Properties predicted by machine learning for materials that may not exist

We ran ML-r2SCAN on TlLi₂BS₃ [Pnma] and found that its maximum longitudinal phonon frequency at the Gamma point is 878 cm⁻¹.

We ran ML-r2SCAN+rVV10 on Al₂CrAsSe₂S [Cm] and found that its maximum longitudinal phonon frequency at the Gamma point is 453 cm⁻¹.

When K₆U₃Mn₄Br₂₄Cl₂ [P1̄] is calculated with ML-r2SCAN+U, the maximum longitudinal phonon frequency at the Gamma point is 239 cm⁻¹.

When Be₃Br₄Cl₂ [C2] is calculated with ML-r2SCAN+U+rVV10, the maximum longitudinal phonon frequency at the Gamma point is 663 cm⁻¹.

When Cd₂HgZn₂Se₅ [I4̄m2] is calculated with ML-r2SCAN+rVV10, the maximum longitudinal phonon frequency at the Gamma point is 229 cm⁻¹.

We ran ML-r2SCAN on CsCr₅S₈ [C2/m] and found that its maximum longitudinal phonon frequency at the Gamma point is 384 cm⁻¹.

We ran ML-r2SCAN on Na3LiZn2O4 [P4/nnc] and found that its maximum longitudinal phonon frequency at the Gamma point is 649 cm⁻¹.

We ran ML-r2SCAN on Mg₃AsN [P4/mbm] and found that its maximum longitudinal phonon frequency at the Gamma point is 605 cm⁻¹.

We ran ML-r2SCAN on BaPbSeS [Pnn2] and found that its maximum longitudinal phonon frequency at the Gamma point is 243 cm⁻¹.

We ran ML-r2SCAN on La6Zn2TeO15 [P1] and found that its maximum longitudinal phonon frequency at the Gamma point is 757 cm⁻¹.

When FrBi(SeO₄)₂ [R3̄] is calculated with ML-r2SCAN, the maximum longitudinal phonon frequency at the Gamma point is 929 cm⁻¹.

We ran ML-r2SCAN on Nd2SiO5 [P21/c] and found that its maximum longitudinal phonon frequency at the Gamma point is 1044 cm⁻¹.

We ran ML-r2SCAN on Ba₂SrLa₂O₆ [I4/mmm] and found that its maximum longitudinal phonon frequency at the Gamma point is 556 cm⁻¹.

When RbTbTe₄S₂O₁₆ [P1̄] is calculated with ML-r2SCAN+rVV10, the maximum longitudinal phonon frequency at the Gamma point is 1198 cm⁻¹.

When Si₂SeO₃ [Cm] is calculated with ML-r2SCAN+rVV10, the maximum longitudinal phonon frequency at the Gamma point is 1161 cm⁻¹.

We ran ML-r2SCAN on Cd₂Si₂AsP₃ [C2] and found that its maximum longitudinal phonon frequency at the Gamma point is 495 cm⁻¹.